Output of a DFT surrogate for materials that may not exist

With ML-r2SCAN, we obtain for Mg₂MnAl₃ (P6̄2m, No. 189) an intrinsic resistivity at 300 K of 27 μΩ·cm.
Calculations on Yb2Sc13Be26Cd (R3m) with ML-r2SCAN yield an intrinsic resistivity at 300 K of 47 μΩ·cm.
With ML-r2SCAN, we obtain for Ga4CN2 (Imma) an intrinsic resistivity at 300 K of 28 μΩ·cm.
With ML-r2SCAN, we obtain for Rb₈Na (I4/mmm, No. 139) an intrinsic resistivity at 300 K of 11 μΩ·cm.
Calculations on Ta3SiTc3Pd (Fmm2) with ML-r2SCAN yield an intrinsic resistivity at 300 K of 50 μΩ·cm.
Calculations on Ti2Ge3Si (C2221) with ML-r2SCAN yield an intrinsic resistivity at 300 K of 14 μΩ·cm.
With ML-r2SCAN, we obtain for S₂CuAs (P6₃/mmc, No. 194) an intrinsic resistivity at 300 K of 78 μΩ·cm.
Calculations on Re₂Ag (I4/mcm, No. 140) with ML-PBEsol + SOC yield an intrinsic resistivity at 300 K of 23 μΩ·cm.
With ML-PBEsol + SOC, we obtain for BaIrIn5 (P4/mmm) an intrinsic resistivity at 300 K of 22 μΩ·cm.
Calculations on O3Be2Si2 (R3m) with ML-r2SCAN yield an intrinsic resistivity at 300 K of 18 μΩ·cm.
Calculations on InBi₂Te₄ (R3̄m, No. 166) with ML-r2SCAN yield an intrinsic resistivity at 300 K of 189 μΩ·cm.
Calculations on Sc₂NiSi (P4mm, No. 99) with ML-PBEsol yield an intrinsic resistivity at 300 K of 42 μΩ·cm.
Calculations on MgCu₂Co (Pnma, No. 62) with ML-r2SCAN yield an intrinsic resistivity at 300 K of 17 μΩ·cm.
With ML-r2SCAN, we obtain for Zr2GeN (P63/mmc) an intrinsic resistivity at 300 K of 25 μΩ·cm.
With ML-PBEsol + SOC, we obtain for Hf₄Tl₉Se₁₂ (R3̄m, No. 166) an intrinsic resistivity at 300 K of 122 μΩ·cm.
Calculations on YNi₂Ge (Pmmn, No. 59) with ML-r2SCAN yield an intrinsic resistivity at 300 K of 24 μΩ·cm.
With ML-r2SCAN, we obtain for Sc₄AlTe (Pnma, No. 62) an intrinsic resistivity at 300 K of 125 μΩ·cm.
With ML-PBEsol + SOC, we obtain for YbCoIn₅ (P4/mmm, No. 123) an intrinsic resistivity at 300 K of 15 μΩ·cm.
With ML-r2SCAN, we obtain for Tb₄Se₃S (Cmmm, No. 65) an intrinsic resistivity at 300 K of 40 μΩ·cm.
Calculations on TeRhSi (I41md) with ML-r2SCAN yield an intrinsic resistivity at 300 K of 49 μΩ·cm.
With ML-PBEsol, we obtain for SnPbBrO₂ (R3m, No. 160) an intrinsic resistivity at 300 K of 48 μΩ·cm.
Calculations on NaLiCuRh (Pm3̄m, No. 221) with ML-r2SCAN yield an intrinsic resistivity at 300 K of 11 μΩ·cm.
Calculations on Th₂SnC₂ (C2/c, No. 15) with ML-r2SCAN yield an intrinsic resistivity at 300 K of 56 μΩ·cm.
With ML-r2SCAN, we obtain for Ca₂Cu₉Rh (Immm, No. 71) an intrinsic resistivity at 300 K of 11 μΩ·cm.